Estimates from a network trained on simulations for known or invented materials (not first-principles results).

- non-crystalline Si0.67Ba0.33O0.852N0.545: ML-r2SCAN with HSE06's shift (remark: a learned potential made the glass; this method failed a lab check) predicted Tauc gap 4.59 eV
- non-crystalline Hf5Ge5Se90 (at.%): ML-r2SCAN with HSE06's shift (remark: a learned potential made the glass; this method failed a lab check) predicted Tauc gap 1.50 eV